# Output of a DFT surrogate for materials that may not exist (not simulated directly)

compound; theory; remark; work of separation W_sep [J m-2]
Fm-3m Co2MnSi(110) on P-31c Ti6O(0001); ML-r2SCAN+rVV10; this method failed a lab check; 4.9